Surrogate-model predictions

surrogate r²SCAN+rVV10 run on Ho(10-10) [P63/mmc]/TiN(100) [Fm-3m] finished: work of interfacial separation = 2.42 J/m^2
surrogate r²SCAN+rVV10 run on Fm-3m Yb(110) on Fm-3m BaF2(110) (remark: this method failed a lab check: work of separation) finished: work of interfacial separation = 0.83 J/m^2
surrogate r²SCAN+rVV10 run on CaSO4(100) [Cmcm]/KAuO2(001) [Pmmm] finished: work of interfacial separation = 0.36 J/m^2
surrogate r²SCAN+rVV10 run on Be(10-10) [P63/mmc]/NdPdBi(110) [F-43m] (remark: this method failed a lab check: work of separation) finished: work of interfacial separation = 2.03 J/m^2
surrogate r²SCAN+rVV10 run on Pm-3m RuAl(110) on Cmcm VB(111) finished: work of interfacial separation = 4.82 J/m^2
surrogate r²SCAN+rVV10 run on ScAl3N4(010) [Cm] [wurtzite (11-20)]/ZnPtF6(01-12) [R-3] finished: work of interfacial separation = 1.76 J/m^2
surrogate r²SCAN+rVV10 run on Cr(100) [Im-3m]/TaNi2(112) [I4/mmm] finished: work of interfacial separation = 4.04 J/m^2
surrogate r²SCAN+rVV10 run on Sc2C(01-11) [P-3m1]/AuZn(100) [Pm-3m] finished: work of interfacial separation = 2.68 J/m^2
surrogate r²SCAN+rVV10 run on Ag(111) [Fm-3m]/Y3TaO7(110) [C2221] (remark: this method failed a lab check: work of separation) finished: work of interfacial separation = 0.88 J/m^2
surrogate r²SCAN+rVV10 run on CaTi2O4(021) [Cmcm]/Mo(110) [Im-3m] finished: work of interfacial separation = 3.66 J/m^2
surrogate r²SCAN+rVV10 run on I41/amd Sn(101) on I41/amd HfSiO4(100) (remark: this method failed a lab check: work of separation) finished: work of interfacial separation = 0.6 J/m^2
surrogate r²SCAN+rVV10 run on La(111) on a MoO2(−101) substrate (remark: this method has passed no lab check, and failed one on pairs that react) finished: work of separation (WoS) = 3.22 J/m^2